RbCuSiTe2S (C2221, #20) / ML-r2SCAN+rVV10 / predicted least direct gap 1.7 eV